Surrogate-model predictions

crystal	case	functional	remark	+2/+1 thermodynamic level (from VBM) [eV]
ferroelectric orthorhombic HfO2	boron replacing a hafnium atom next to interstitial chromium	ML-predicted HSE06	shallow levels aren't counted	2.51